Estimated by a model fitted to DFT

| formula | theory | remark | result |
|---|---|---|---|
| SnSe(100) [Pnma] on BaMg₂Bi₂(101̄1) [P3̄m1] | ML-r2SCAN+rVV10 | - | separation work 0.5 J/m^2 |
| Pt₂Ge(101̄1) [P6̄2m] on Ba₂ZrS₄(001) [I4/mmm] | ML-r2SCAN+rVV10 | this method failed a lab check: work of separation | separation work 1.1 J/m^2 |
| Sb(0001) on MgO(110) (rock salt structure) | ML-r2SCAN+rVV10 | this method failed a lab check: a work of adhesion's change between two substrates | ideal work of separation (W_sep) 0.5 J/m^2 |
| HoTl(110) [Pm3̄m] on IrO₂(110) [P4₂/mnm] | ML-r2SCAN+rVV10 | - | separation work 4.2 J/m^2 |
| Sc₅Ge₃(101̄1) [P6₃/mcm] on BaTiO₃(210) [P4mm] | ML-r2SCAN+rVV10 | this method failed a lab check: work of separation | separation work 2.2 J/m^2 |
| BaNbO₃(111) [Pm3̄m] on Sb₂Te(0001) [P3̄m1] | ML-r2SCAN+rVV10 | - | separation work 1.6 J/m^2 |
| BaSe(100) [Fm3̄m] on NaMgAs(001) [P4/nmm] | ML-r2SCAN+rVV10 | - | separation work 0.4 J/m^2 |
| Ni(110) [Fm3̄m] on Ni₃Ge(111) [Pm3̄m] | ML-r2SCAN+rVV10 | - | separation work 3.7 J/m^2 |
| Ga(100) [Cmce] on Sr(0001) [P6₃/mmc] | ML-r2SCAN+rVV10 | - | separation work 2.1 J/m^2 |
| AgCd₂GaS₄(100) [Pmn2₁] on BaCl₂(100) [Pnma] | ML-r2SCAN+rVV10 | - | separation work 0.6 J/m^2 |
| HoS(100) [Fm3̄m] on FeAl₃Si₂(001) [Pbcn] | ML-r2SCAN+rVV10 | - | separation work 1.6 J/m^2 |
| MoB(001) [I4₁/amd] on SrIn₂O₄(001) [Pnma] | ML-r2SCAN+rVV10 | this method failed a lab check: work of separation | separation work 1.6 J/m^2 |
| Zr₂InN(0001) [P6₃/mmc] on ScRh₃(111) [Pm3̄m] | ML-r2SCAN+rVV10 | - | separation work 4.8 J/m^2 |
| Ti₃Se₄(101̄0) [P6₃/m] on Pt₂Si(112) [I4/mmm] | ML-r2SCAN+rVV10 | - | separation work 1.8 J/m^2 |
| HoTl(100) [Pm3̄m] on Ti₂O₃(011̄2) [R3̄c] | ML-r2SCAN+rVV10 | - | separation work 2.8 J/m^2 |
| Ba₂ZnN₂(001) [I4/mmm] on La₂O₂Se(011̄1) [P3̄m1] | ML-r2SCAN+rVV10 | - | separation work 0.8 J/m^2 |